Estimates, from a fitted model

Columns: ML-estimated Debye temperature θ_D [K]; ML-estimated bulk modulus [gigapascals]; ML-estimated average atomic volume [Å³ per atom]
Tl9LuTe6, 118, 27.9, 32
Sr3Ta2ZnO9, 364, 150, 12.9
Ba3MgTa4N2O11, 399, 143, 13.5
LaIn4Si2Ir, 256, 93, 22
K2PtSi2, 240, 35.3, 27
PSe1.84S0.16, 160, 15.8, 26
Ca3Al4In2Cu6Sb12, 243, 55, 24
SrYCuTe3, 190, 40.1, 29